{"compound": "ScMoN3", "space_group": "P2_1/m, no. 11", "method": "ML-r²SCAN", "remark": "without LO-TO splitting", "top zone-centre optical mode [cm-1]": 944}
{"compound": "K4OCl2", "space_group": "P-1, no. 2", "method": "ML-r²SCAN", "remark": "without LO-TO splitting", "top zone-centre optical mode [cm-1]": 338}
{"compound": "Cr2Ti6O15", "space_group": "P-1, no. 2", "method": "ML-r2SCAN+U", "remark": "without LO-TO splitting", "top zone-centre optical mode [cm-1]": 813}
{"compound": "Na3YSc2Te6", "space_group": "C2/m, no. 12", "method": "ML-r2SCAN+rVV10", "remark": "without LO-TO splitting", "top zone-centre optical mode [cm-1]": 231}
{"compound": "KCaMgAlS4", "space_group": "Pc, no. 7", "method": "ML-r²SCAN", "remark": "without LO-TO splitting", "top zone-centre optical mode [cm-1]": 470}
{"compound": "NaYS2", "space_group": "R-3m, no. 166", "method": "ML-r2SCAN+rVV10", "remark": "without LO-TO splitting", "top zone-centre optical mode [cm-1]": 290}
{"compound": "Ba3In2As4", "space_group": "Pnma", "method": "ML-HSEsol", "remark": "without LO-TO splitting", "top zone-centre optical mode [cm-1]": 216}
{"compound": "InGa2Sb3", "space_group": "Cc, no. 9", "method": "ML-r2SCAN+rVV10", "remark": "without LO-TO splitting", "top zone-centre optical mode [cm-1]": 220}
{"compound": "SrCaYBiSe5", "space_group": "Immm, no. 71", "method": "ML-r2SCAN+rVV10", "remark": "without LO-TO splitting", "top zone-centre optical mode [cm-1]": 218}
{"compound": "Be2Bi6Pb6O23", "space_group": "Ima2, no. 46", "method": "ML-r²SCAN", "remark": "without LO-TO splitting", "top zone-centre optical mode [cm-1]": 788}
{"compound": "RbSO3F", "space_group": "Pnma, no. 62", "method": "ML-r²SCAN", "remark": "without LO-TO splitting", "top zone-centre optical mode [cm-1]": 1302}
{"compound": "Ir3Zn", "space_group": "Pm-3m, no. 221", "method": "ML-r²SCAN", "remark": "without LO-TO splitting", "top zone-centre optical mode [cm-1]": 206}
{"compound": "Al5AgSn3S13", "space_group": "P-1", "method": "ML-r2SCAN+rVV10", "remark": "without LO-TO splitting", "top zone-centre optical mode [cm-1]": 486}
{"compound": "Ga3Te2S", "space_group": "Cm", "method": "ML-r2SCANh", "remark": "without LO-TO splitting", "top zone-centre optical mode [cm-1]": 344}
{"compound": "La6Gd3GeO14", "space_group": "P4", "method": "ML-r2SCANh", "remark": "without LO-TO splitting", "top zone-centre optical mode [cm-1]": 602}
{"compound": "Fe2CoGe6F18", "space_group": "P-1, no. 2", "method": "ML-r2SCAN+U+rVV10", "remark": "without LO-TO splitting", "top zone-centre optical mode [cm-1]": 562}